Surrogate-model predictions

- Zr(0001) on BeO(10−10) (wurtzite structure): surrogate r2SCAN+rVV10 (remark: this method failed a lab check: a work of adhesion's change between two substrates) work of separation 1.2 J/m²
- Ti8Se3(001) (C2/m) grown on InF3(11-20) (R-3c): surrogate r2SCAN+rVV10 (remark: this method failed a lab check: work of separation) work of separation 2.8 J/m²
- CuMnAs(100) (P4/nmm) grown on C(0001) (P6_3/mmc): surrogate r2SCAN+rVV10 work of separation 0.4 J/m²
- Pm-3m ScAl3(111) on Ccce AuSn4(001): surrogate r2SCAN+rVV10 work of separation 1.4 J/m²
- Hf(10-10) (P6_3/mmc) grown on Co2MnSi(111) (Fm-3m): surrogate r2SCAN+rVV10 work of separation 4.6 J/m²
- MnIr(101) (P4/mmm) grown on AgI(100) (F-43m): surrogate r2SCAN+rVV10 (remark: this method failed a lab check: work of separation) work of separation 1.2 J/m²
- BaAg5(10-10) (P6/mmm) grown on Ir3Si4(100) (Pnma): surrogate r2SCAN+rVV10 work of separation 2 J/m²
- GaF3(01-12) (R-3c) grown on LiOH(001) (P4/nmm): surrogate r2SCAN+rVV10 work of separation 0.3 J/m²
- Fm-3m NbC(100) on Fm-3m KBr(110): surrogate r2SCAN+rVV10 (remark: this method failed a lab check: work of separation) work of separation 0.4 J/m²
- HoNiSb(110) (F-43m) grown on BP(100) (F-43m): surrogate r2SCAN+rVV10 work of separation 2.4 J/m²
- Fm-3m GeTe(110) on R-3m KNdS2(10-14): surrogate r2SCAN+rVV10 work of separation 0.4 J/m²
- VB2(10-11) (P6/mmm) grown on TiAl(110) (P4/mmm): surrogate r2SCAN+rVV10 work of separation 3.7 J/m²
- MoSi2(001) (I4/mmm) grown on HfZrO4(001) (P-1) [baddeleyite (001)]: surrogate r2SCAN+rVV10 (remark: this method failed a lab check: work of separation) work of separation 1.8 J/m²
- TaSi2(0001) (P6_422) grown on SmSI(0001) (R-3m): surrogate r2SCAN+rVV10 (remark: this method failed a lab check: work of separation) work of separation 0.8 J/m²
- CaZrO3(001) (Pnma) grown on ZrOS(110) (P2_13): surrogate r2SCAN+rVV10 work of separation 1.9 J/m²
- Ho2O2Se(01-11) (P-3m1) grown on C(100) (Fd-3m): surrogate r2SCAN+rVV10 work of separation 2 J/m²
- CoGe2(201) (Cmce) grown on ZnO(11-20) (P6_3mc): surrogate r2SCAN+rVV10 (remark: this method failed a lab check: work of separation) work of separation 1.2 J/m²
- InSb(111)A (F-43m) grown on BaAgSb(11-20) (P6_3/mmc): surrogate r2SCAN+rVV10 work of separation 0.9 J/m²
- In(001) (I4/mmm) grown on Zr2Si(211) (I4/mcm): surrogate r2SCAN+rVV10 work of separation 2.2 J/m²
- P-3m1 HfTe2(0001) on Pmmn Ag3Sn(100): surrogate r2SCAN+rVV10 work of separation 0.6 J/m²
- I4/mcm Zr2Si(001) on Fm-3m BaS(100): surrogate r2SCAN+rVV10 (remark: this method failed a lab check: work of separation) work of separation 1.3 J/m²
- GeSb2Te4(0001) (R-3m) grown on Dy2O2Te(103) (I4/mmm): surrogate r2SCAN+rVV10 work of separation 0.3 J/m²
- PdHg(101) (P4/mmm) grown on AlNbO4(20-1) (C2/m): surrogate r2SCAN+rVV10 (remark: this method failed a lab check: work of separation) work of separation 0.4 J/m²
- MgPd(100) (Pm-3m) grown on K2PtCl4(001) (P4/mmm): surrogate r2SCAN+rVV10 (remark: this method failed a lab check: work of separation) work of separation 0.5 J/m²
- HfSiO4(101) (I4_1/amd) grown on K2O(110) (Fm-3m): surrogate r2SCAN+rVV10 work of separation 2.5 J/m²
- I4/mcm Co2B(110) on Fm-3m Cs2SnCl6(111): surrogate r2SCAN+rVV10 (remark: this method failed a lab check: work of separation) work of separation 1.5 J/m²
- P-3m1 TiTe2(0001) on P-31c Ti3O(0001): surrogate r2SCAN+rVV10 work of separation 2.2 J/m²
- F-43m GaAs(100) on F-43m AlP(110): surrogate r2SCAN+rVV10 work of separation 1.6 J/m²
- NbRu(101) (P4/mmm) grown on Ba2ZrO4(110) (I4/mmm): surrogate r2SCAN+rVV10 (remark: this method failed a lab check: work of separation) work of separation 1.8 J/m²
- La(111) on MoB2(01−12) (rhombohedral MoB2 structure): surrogate r2SCAN+rVV10 (remark: this method has passed no lab check, and failed one on pairs that react) work of separation 3.2 J/m²
- Sr(001) on CaWO4(112) (scheelite structure): surrogate r2SCAN+rVV10 (remark: this method failed a lab check: a work of adhesion's change between two substrates) work of separation 0.9 J/m²
- LuVO4(100) (I4_1/amd) grown on LuPO4(100) (I4_1/amd): surrogate r2SCAN+rVV10 work of separation 1.8 J/m²